Neural-network predictions for known or invented materials

a-SiB0.129N0.3 (density 2.474 g/cm³)
functional: ML-r²SCAN+rVV10
remark: a learned potential made the glass
ΔEf: -0.1 eV/atom

amorphous CoTaCu alloy (atomic ratio Co:Ta:Cu = 74:20:6)
functional: ML-r²SCAN
remark: a learned potential made the glass
ΔEf: 0.1 eV/atom

amorphous N59Ga31Y10 oxynitride with 38% N
functional: ML-r²SCAN+rVV10
remark: a learned potential made the glass
ΔEf: -1.4 eV/atom

amorphous Co57Zr24La19 oxide
functional: ML-r²SCAN+rVV10
remark: a learned potential made the glass
ΔEf: -2.7 eV/atom

a-Si–Zr–La–O (23.9 at.% Si, 5.8 at.% Zr, 4.4 at.% La and 65.9 at.% O)
functional: ML-r²SCAN+rVV10
remark: a learned potential made the glass
ΔEf: -3.2 eV/atom

a-Ta–Al–Hf–Si–O (19.5 at.% Ta, 4.9 at.% Al, 3.7 at.% Hf, 2.8 at.% Si and 69.1 at.% O)
functional: ML-r²SCAN+rVV10
remark: a learned potential made the glass
ΔEf: -3.1 eV/atom

a-PbB (atomic ratio Pb:B = 42:58, density 2.651 g/cm³)
functional: ML-r²SCAN+rVV10
remark: a learned potential made the glass
ΔEf: 0.2 eV/atom

a-GaGeTeSe (atomic ratio Ga:Ge:Te:Se = 23:18:24:35)
functional: ML-r²SCAN+rVV10
remark: a learned potential made the glass
ΔEf: -0.3 eV/atom

a-MoBH (atomic ratio Mo:B:H = 28:64:8, density 2.248 g/cm³)
functional: ML-r²SCAN+rVV10
remark: a learned potential made the glass
ΔEf: 0.1 eV/atom

a-Nb–Sc–Hf–O (14.7 at.% Nb, 10.8 at.% Sc, 7.2 at.% Hf and 67.3 at.% O)
functional: ML-r²SCAN+rVV10
remark: a learned potential made the glass
ΔEf: -3.3 eV/atom

amorphous Al67Sc18Si15 oxynitride with 50% N
functional: ML-r²SCAN+rVV10
remark: a learned potential made the glass
ΔEf: -2.3 eV/atom

a-P–Si–O–N (26.5 at.% P, 7.9 at.% Si, 32.8 at.% O and 32.8 at.% N)
functional: ML-r²SCAN+rVV10
remark: a learned potential made the glass
ΔEf: -1.6 eV/atom

a-P–Lu–O–N (19.6 at.% P, 18.8 at.% Lu, 30.8 at.% O and 30.8 at.% N)
functional: ML-r²SCAN+rVV10
remark: a learned potential made the glass
ΔEf: -2.2 eV/atom

a-B:H (77 at.% B and 23 at.% H, density 3.221 g/cm³)
functional: ML-r²SCAN+rVV10
remark: a learned potential made the glass
ΔEf: 0.2 eV/atom

amorphous Zn65Ca16Al12Sb7 oxide
functional: ML-r²SCAN+rVV10
remark: a learned potential made the glass
ΔEf: -2.1 eV/atom

amorphous Si93O7 at 2.302 g/cm³
functional: ML-r²SCAN+rVV10
remark: a learned potential made the glass
ΔEf: 0.0 eV/atom